Machine-learning estimates, not calculations

- orthorhombic trinickel boride (010) with a cubic neodymium hexaboride (111) overlayer: estimated r2SCAN+rVV10 work of separation per unit area 3.6 J m⁻²
- tetragonal Hf₃Te₂ (001) with a cubic Mo₃Ge (100) overlayer: estimated r2SCAN+rVV10 work of separation per unit area 1.3 J m⁻²